Surrogate-model predictions

At the estimated r2SCAN+rVV10 level, MoP(10-10) grown on Ta3Al2C(100) shows a work of separation of 3.52 J/m².
At the estimated r2SCAN+rVV10 level, R-3m B6O(01-12) on P-1 HfZrO4(001) [baddeleyite (001)] shows a work of separation of 3.58 J/m².
At the estimated r2SCAN+rVV10 level, TiAl(101) on a BiOCl(001) substrate (remark: this method failed a lab check: a work of adhesion's change between two substrates) shows a work of separation of 0.57 J/m².
At the estimated r2SCAN+rVV10 level, F-43m CuI(100) on P63mc BeO(10-10) shows a work of separation of 0.43 J/m².
At the estimated r2SCAN+rVV10 level, MnAs(10-10) grown on Ag2F(10-10) shows a work of separation of 1.35 J/m².
According to estimated r2SCAN+rVV10, Fm-3m HoS(100) on Pnma SrRuO3(100) has a work of separation of 2.47 J/m².
According to estimated r2SCAN+rVV10, Fm-3m Al(111) on P4/mmm K2PdCl4(100) (remark: this method failed a lab check: work of separation) has a work of separation of 0.4 J/m².
According to estimated r2SCAN+rVV10, C2/m ZnV2O6(001) on Fm-3m ZrO2(111) has a work of separation of 1.22 J/m².
At the estimated r2SCAN+rVV10 level, Ba(110) on a WB(112) substrate (remark: this method has passed no lab check, and failed one on pairs that react) shows a work of separation of 2.09 J/m².
According to estimated r2SCAN+rVV10, CaTiO3(010) grown on PbI2(0001) [4H polytype] has a work of separation of 0.32 J/m².
At the estimated r2SCAN+rVV10 level, ZrB12(100) grown on SrSb2O6(10-12) (remark: this method failed a lab check: work of separation) shows a work of separation of 2.05 J/m².
At the estimated r2SCAN+rVV10 level, Be(0001) grown on NbSe3(10-1) shows a work of separation of 0.36 J/m².
According to estimated r2SCAN+rVV10, monoclinic MoO2(010) grown on LaS(100) has a work of separation of 1.9 J/m².
According to estimated r2SCAN+rVV10, VRh3(100) grown on LiPb(01-12) has a work of separation of 2.67 J/m².
According to estimated r2SCAN+rVV10, Rh(111) grown on MgPd(111) has a work of separation of 3.35 J/m².
At the estimated r2SCAN+rVV10 level, Y2C(0001) grown on Be(0001) shows a work of separation of 2.87 J/m².
At the estimated r2SCAN+rVV10 level, Y4C5(100) grown on LaOS(110) (remark: this method failed a lab check: work of separation) shows a work of separation of 1.92 J/m².
At the estimated r2SCAN+rVV10 level, Pt3Ge2(100) grown on W5Si3(110) shows a work of separation of 4.24 J/m².
At the estimated r2SCAN+rVV10 level, W(110) on TiSi2(001) (C54 structure) (remark: this method has passed no lab check, and failed one on pairs that react) shows a work of separation of 4.72 J/m².
According to estimated r2SCAN+rVV10, Cmcm VB(010) on Fd-3m ZrMo2(110) has a work of separation of 4.86 J/m².
According to estimated r2SCAN+rVV10, β-W(110) grown on Ti(0001) has a work of separation of 5.63 J/m².
According to estimated r2SCAN+rVV10, Pm-3m LaZn(111) on P63/mmc BN(0001) (remark: this method failed a lab check: work of separation) has a work of separation of 0.37 J/m².
At the estimated r2SCAN+rVV10 level, Nb4AlC3(0001) grown on IrSi(101) shows a work of separation of 4.48 J/m².
At the estimated r2SCAN+rVV10 level, Ge2ON2(100) grown on NaCl(110) shows a work of separation of 1.26 J/m².
According to estimated r2SCAN+rVV10, R3c BiFeO3(11-20) on Pm-3m KZnF3(110) has a work of separation of 1.73 J/m².
At the estimated r2SCAN+rVV10 level, Cs(110) grown on Dy(0001) shows a work of separation of 0.55 J/m².
At the estimated r2SCAN+rVV10 level, Fm-3m Al(100) on P63/mcm Hf5Si3(10-10) shows a work of separation of 3.59 J/m².
At the estimated r2SCAN+rVV10 level, In(101) on a KBr(001) substrate (remark: this method failed a lab check: a work of adhesion's change between two substrates) shows a work of separation of 0.26 J/m².
At the estimated r2SCAN+rVV10 level, P4mm BaTiO3(100) on Pbam Bi2Al4O9(001) shows a work of separation of 0.96 J/m².
According to estimated r2SCAN+rVV10, LaPt2(111) grown on Pd2Si(11-21) has a work of separation of 2.98 J/m².
According to estimated r2SCAN+rVV10, C2/m NbSb2(001) on I41/a BaMoO4(101) (remark: this method failed a lab check: work of separation) has a work of separation of 1.23 J/m².
According to estimated r2SCAN+rVV10, Pm-3m TbHg(111) on P6/mmm ThIr5(11-21) has a work of separation of 3.96 J/m².